Estimates for ideal, clean interfaces

{"compound": "hexagonal LaGa2(0001)/cubic NdZn(110) junction", "method": "ML-estimated r²SCAN+rVV10", "interface separation energy [J/m²]": 2.35}